Values estimated by a neural network for known or invented materials (not simulated directly):

## single-layer InSe/Re (101̄0)
ML-r2SCAN+rVV10 results
work of separation without relaxation: 4.04 J m⁻²

## single-layer Bi₂Te₃/Rh (111)
ML-r2SCAN+rVV10 results
work of separation without relaxation: 1.89 J m⁻²

## monolayer MoSi2N4 on Sc(0001)
ML-r2SCAN+rVV10 results
work of separation without relaxation: 0.81 J m⁻²

## monolayer HfSe2 on Mg(10-10)
ML-r2SCAN+rVV10 results
work of separation without relaxation: 0.64 J m⁻²

## monolayer phosphorene on CoSi2(111)
ML-r2SCAN+rVV10 results
work of separation without relaxation: 1.28 J m⁻²

## single-layer SnSe/Pt₃Sn (111)
ML-r2SCAN+rVV10 results
work of separation without relaxation: 1.59 J m⁻²

## single-layer WSe₂/VS₂
ML-r2SCAN+rVV10 results
work of separation without relaxation: 0.35 J m⁻²

## single-layer Bi₂Te₃/RhTe₂
ML-r2SCAN+rVV10 results
work of separation without relaxation: 0.32 J m⁻²

## single-layer SnO/Sn (100)
ML-r2SCAN+rVV10 results
work of separation without relaxation: 0.36 J m⁻²

## single-layer MoSe₂/Pd (110)
ML-r2SCAN+rVV10 results
work of separation without relaxation: 1.47 J m⁻²

## monolayer GaS on Al(100)
ML-r2SCAN+rVV10 results
work of separation without relaxation: 0.27 J m⁻²

## single-layer GaSe/NiTe₂
ML-r2SCAN+rVV10 results
work of separation without relaxation: 0.26 J m⁻²

## single-layer phosphorene/PdBi₂
ML-r2SCAN+rVV10 results
work of separation without relaxation: 0.42 J m⁻²

## single-layer MoTe₂/HfSiS
ML-r2SCAN+rVV10 results
work of separation without relaxation: 0.32 J m⁻²

## monolayer WSe2 on Nb2CS2
ML-r2SCAN+rVV10 results
work of separation without relaxation: 0.36 J m⁻²

## single-layer PbI₂/PdBi₂
ML-r2SCAN+rVV10 results
work of separation without relaxation: 0.22 J m⁻²

## single-layer ZrS₂/In (001)
ML-r2SCAN+rVV10 results
work of separation without relaxation: 0.53 J m⁻²

## single-layer BiOBr/Ni (111)
ML-r2SCAN+rVV10 results
work of separation without relaxation: 0.53 J m⁻²

## single-layer InSe/Rh (111)
ML-r2SCAN+rVV10 results
work of separation without relaxation: 1.19 J m⁻²

## single-layer HfSe₂/Co (101̄0)
ML-r2SCAN+rVV10 results
work of separation without relaxation: 1.08 J m⁻²

## monolayer antimonene on AuAl2(111)
ML-r2SCAN+rVV10 results
work of separation without relaxation: 0.87 J m⁻²

## single-layer ZrSe₃/Mg (101̄0)
ML-r2SCAN+rVV10 results
work of separation without relaxation: 1.61 J m⁻²

## single-layer ZrS₃/In (001)
ML-r2SCAN+rVV10 results
work of separation without relaxation: 0.38 J m⁻²